Learned estimates of DFT results for possibly hypothetical materials.

Calculations on amorphous Si81Mg19 oxide with ML-r²SCAN (remark: a learned potential made the glass) yield a predicted band gap (tail states included) of 4.57 eV.